ML-r²SCAN predicts that glassy Si-Zr-B-O-N (cation ratio Si:Zr:B = 46:30:24, N/(N+O) = 0.08) (remark: a learned potential made the glass) has a static dielectric constant of 7.8.
ML-r²SCAN predicts that Ca$_{3}$InN$_{3}$ (P2$_{1}$/c) has a predicted band gap of 1.72 eV.
ML-r2SCAN+rVV10 with HSE06 band edges predicts that Cc Cu2SiS3(010) on Pm-3m BaSnO3(100), fit 3 has a valence offset (film less substrate) of 2.07 eV.
ML-r2SCAN+rVV10 gives bcc Cr (110) with a hexagonal AuSn (10$\bar{1}$1) overlayer (remark: this method failed a lab check) a work of separation of 2.95 J/m².
ML-r²SCAN predicts that Fe$_{2}$Nd$_{12}$O$_{21}$Pd (Fmmm) has a mean linear thermal expansion at 300 K of 8.6 ppm/K.
ML-r²SCAN gives Na9Ag3Te4N4O12 (P3) an electronic permittivity of 3.56.
ML-r2SCAN+rVV10 gives cubic CaO (100) with a hexagonal AuSn (0001) overlayer (remark: this method failed a lab check) a work of separation of 0.84 J/m².
ML-r2SCAN+U+rVV10 predicts that I$_{8}$MgMn$_{3}$ (R$\bar{3}$m) has a formation energy of -0.94 eV/atom.
ML-r²SCAN gives Sc8Al3GaN12 (Amm2) a mean linear thermal expansion at 300 K of 7.1 ppm/K.
ML-r²SCAN predicts that BNa$_{3}$O$_{6}$Sc$_{2}$ (C2/m) has a hole mass of 2.62 m_e.
ML-r²SCAN predicts that Cs$_{3}$Ge$_{2}$LiO$_{6}$ (P6$_{3}$22) has an electronic permittivity by r2SCAN of 2.88.
ML-r2SCAN+rVV10 gives K3In4Bi4 (P-6m2) a plasma frequency of 1.94 eV.
ML-r²SCAN gives RhTa$_{3}$Zr$_{2}$ (P6$_{3}$/mmc) a predicted band gap of 0.00 eV.
ML-r²SCAN predicts that Gd$_{22}$O$_{35}$Pb$_{2}$ (P2/m) (T/K = 300) has an isotopically pure lattice thermal conductivity of 2.31 W/(m K).
ML-r²SCAN predicts that Co$_{2}$La$_{8}$Pt$_{5}$Rh$_{5}$Si$_{2}$ (I$\bar{4}$2d) has a formation energy of -0.92 eV/atom.
ML-r2SCAN+rVV10 gives glassy germanium titanium oxide (Ti/(Ge+Ti) = 0.25) (remark: a learned potential made the glass) a Young's modulus of 50.7 GPa.
ML-r²SCAN gives InNi in contact with a-HfO$_{2}$ (remark: a learned potential made the glass; this method failed a lab check) an effective work function of 4.01 eV.
ML-r²SCAN gives Lu4Se4Br3NO12 (Pnma) a mean electron effective mass of 7.6 m_e.
ML-r²SCAN gives glassy scandium titanium yttrium oxide (Ti/(Sc+Ti+Y) = 0.16, Y/(Sc+Ti+Y) = 0.08) (remark: a learned potential made the glass) a formation energy of -3.37 eV/atom.
ML-r2SCAN with HSE06 band edges predicts that an YB$_{12}$ contact to O-terminated diamond (001) (remark: this method failed a lab check) has an electron barrier of 3.30 eV.
ML-r²SCAN gives As$_{5}$Ca$_{3}$Fe$_{9}$P$_{5}$Ti (C2/m) a predicted band gap of 0.00 eV.
ML-r²SCAN gives ordered Ba$_{0.875}$Ca$_{0.125}$O$_{2}$ (I$\bar{4}$2m) a static dielectric constant of 18.1.
ML-HSE06 gives LiGd2IrO6 (P21/c) an electronic permittivity of 5.38.
ML-HSE06 predicts that an iron-on-lanthanum substitution ($\mathrm{Fe_{La}}$) in La$_{2}$O$_{2}$S (P$\bar{3}$m1) (remark: further charges may be stable) has a transition level above valence band (0/-1) of 1.77 eV.